Estimated by a model fitted to DFT

crystal	system	method	remark	result
wurtzite AlN	substitutional Li on the Al sublattice next to an extra, interstitial Cl atom	estimated HSE06	shallow levels aren't counted	transition level above valence band (0/-1) 1.49 eV
silicon	Au on Si's site next to Pd on Si's site	ML-estimated HSE06	shallow levels aren't counted	ε(+1/0) referenced to the valence band edge 0.33 eV
4H-SiC	nearest-neighbour configuration of substitutional Cl on the Si site and one Na atom in an interstitial position	ML-HSE06	shallow levels aren't counted	-1/-2 level relative to the VBM 3.11 eV
α-Al2O3	extra, interstitial Ni atom beside a vacancy on the O site	ML-HSE06	shallow levels aren't counted	E(+4/+3) − E_VBM 1.85 eV